Formula, Functional, Remark, Hole barrier from the first layer into the second [eV]
Al0.25Ga0.75Sb/GaSb on Al0.9375Ga0.0625Sb(001), ML-HSE06 + spin-orbit coupling, this method failed a lab check, -0.13